However they are worded, all statements below give machine-learned estimates of the named method's results, not calculations or measurements. Some random noise has been added.

The binding energy E<sub>b</sub> for neutral pair from neutral constituents (energy cost of separating the pair) obtained with estimated HSE06 for a vacancy of Zr next to interstitial S in HfZrO4 (Pc, an ordered alloy) is 8.8 eV.
For the Pd-Sc pair (Pd$_{\mathrm{i}}$–Sc$_{\mathrm{Si}}$) in 3C-silicon carbide (F-43m), the binding energy (positive if they attract) (between neutral defects) expected from estimated HSE06 is 2.28 eV.
When the Ag-W pair (Ag_{Al}–W_{i}) in alpha-alumina is treated with estimated HSE06, the pair binding energy (positive = bound) for neutral defects is 6.9 eV.
[estimated HSE06] The pair binding energy for neutral defects (> 0 is attractive) for a Zn interstitial defect neighboring a N interstitial defect in cubic C (Fd-3m) is 5.4 eV.
